A fitted model's guesses (not calculations).

When AlAs(110) (F4̄3m) grown on BiVO₄(111̄) (C2/c) is calculated with ML-r²SCAN+rVV10 (remark: this method failed a lab check), the separation work is 0.8 J/m2.
We ran ML-r²SCAN on Sc3Pd5B2 [P4/mbm] and found that its rigidity modulus is 54 GPa.